compound; space group; case; functional; remark; result
MnScAs; Cmcm; -; ML-r²SCAN; -; formation energy from the elements -0.93 eV atom⁻¹
Sr3Ca3Zn3Si7Ni7; Immm; -; ML-r²SCAN; -; electron-phonon resistivity at 300 K 32.7 uOhm cm
LiPS3·H2S; P1; -; ML-r2SCAN+rVV10; -; modulus of rigidity (G) 7.6 GPa
La3Al5S12; Ia-3d; -; ML-r²SCAN; -; formation energy from the elements -1.76 eV atom⁻¹
Co2Ga5; P63/mmc; -; ML-r²SCAN; -; bulk elastic modulus 126 GPa
Y11ScZn2Pd6Ru4; Pnma; -; ML-r2SCAN, quasi-harmonic to first order; -; r²SCAN orientation-averaged coefficient of linear thermal expansion at room temperature 10.6 10⁻⁶/K
(C6H10Br2)Au2; P-1; -; ML-r2SCAN+rVV10; -; electron band mass 0.97 m₀
a-Nd2O3 on a single-layer WSe2 substrate; -; -; ML-r2SCAN with hybrid band edges; "a learned potential made the glass; this method failed a lab check; 4f levels left out"; conduction band discontinuity ΔEc (positive if higher in Nd2O3) 2.74 eV
amorphous Al19.3Si14.8Sc3O63; -; -; ML-r²SCAN; a learned potential made the glass; estimated gap with tail states 4.36 eV
Ca3Pt7B2; Cmm2; -; ML-r²SCAN; -; estimated band gap 0.00 eV
amorphous Fe49B36Co15; -; -; ML-r²SCAN; "a learned potential made the glass; the modulus is about 15% above a fully relaxed glass's"; Young modulus 217 GPa
Y3Tl/a-Al2O3 stack, with 2 O/nm² at the interface; -; -; ML-r²SCAN; "a learned potential made the glass; this method failed a lab check"; effective work function 3.36 eV
Li2Sn2Se3; C2/m; at 300 K; ML-r²SCAN; -; κL (isotopically pure) 1.23 W m⁻¹ K⁻¹
Ho3InO6; R-3; -; ML-r²SCAN; -; mean κ_lat at room temperature with no phonon–isotope scattering (r2SCAN phonon BTE) 12.3 W m⁻¹ K⁻¹
P21/c Ba2Bi2O5(10-1) on P4/nmm Ba2STe(001), fit 2; -; -; ML-r2SCAN+rVV10 with HSE06 band edges; -; valence band discontinuity ΔEv (positive if higher in Ba2Bi2O5) -0.96 eV
K5RbNa3P10; P2/c; (001)-oriented surface; ML-r²SCAN; -; surface formation energy 0.24 J m⁻²